Properties predicted by machine learning for known or invented materials (not first-principles results).

## tetragonal Ba2Pd3AgGe4 [P-4m2]
ML-r²SCAN results
C13: 65 GPa

## rhombohedral SrIn2N2 [R3m]
ML-r²SCAN+rVV10 results
C44: 47 GPa